Estimates, from a fitted model

Columns: ML-estimated formation enthalpy [eV/atom]; ML-estimated volume per atom [Å³]; ML-estimated thermal conductivity [W/mK]; ML-estimated temperature of fusion [K]; ML-estimated Young's modulus [GPa]
GaCo2 = -0.19, 11.7, 19.2, 1338, 170
Co0.95Ni0.05S0.89 = -0.51, 14.3, 7.3, 1445, 150
LiAlH2CO5 = -2.07, 9.3, 2.28, 846, 77
RbC = 0.00, 29, 2.14, 869, 18
KEuH4 = -0.50, 16.2, 3.29, 821, 33
Lu2BiI9 = -1.09, 42, 0.498, 923, 19
KAl2In2F13 = -3.31, 13.3, 2.57, 1160, 72
Cr2Se3O9 = -1.42, 13.9, 3.40, 1099, 62
Tl2Mo2O7 = -1.71, 17.0, 1.26, 898, 34
KCaF3 = -3.74, 16.8, 4.44, 1409, 70
La5P3 = -1.34, 28, 7.4, 2020, 90
NaGaH2CO5 = -1.71, 10.1, 1.75, 890, 68
CrCo = 0.03, 11.4, 43.5, 1745, 280
Al2Ga = -0.04, 17.2, 136, 624, 74
AgGeNO = -0.56, 14.3, 3.38, 1208, 80
Cd(HSe)2 = -0.28, 21, 2.12, 659, 21
ScBr3 = -1.99, 30, 1.70, 1009, 26
FeRh2O4 = -1.14, 11.1, 7.6, 1807, 140
FeNO4 = -0.79, 12.2, 4.16, 750, 58
CCo = 0.11, 8.2, 14.6, 1585, 310
RbCuF3 = -2.39, 14.4, 2.03, 1055, 69
ordered Cd0.5Hg0.5I2 = -0.51, 40, 0.471, 609, 18
Cd2Si = 0.02, 22, 7.4, 854, 80
Mg0.98Co0.02O = -3.07, 9.3, 25.4, 2797, 300